Surrogate-model predictions for known or invented materials (not simulated directly).

We ran ML-r²SCAN+U+rVV10 on MgVSi2O6 in P21/c (at 300 K) and found that its κL,c is 9.6 W/(m K).
We ran ML-r2SCAN meta-GGA on barium indium niobate in P21/c, #14 (for T = 300 K) and found that its κL,c is 3.28 W/(m K).
When Tl2InFeO6 in P21/c (at 300 K) is calculated with ML-r2SCAN meta-GGA, the κL,c is 3.39 W/(m K).
We ran ML-r2SCAN meta-GGA on AgCo(CO3)2 in P-1 (at 300 K) and found that its κL,c is 2.37 W/(m K).